Surrogate-model predictions

formula; space group; system; theory; remark; (+1/0) CTL above the VBM [eV]
HfO₂ (hafnium oxide); Pca2₁; Cu–Li defect pair (Cuᵢ–Li_Hf); estimated HSE; shallow levels aren't counted; 0.95